Machine-learning estimates, not calculations

crystal	functional	work of separation [J/m2]
cubic LaRh2(111) grown on cubic MgAu(111)	ML-r²SCAN+rVV10	2.16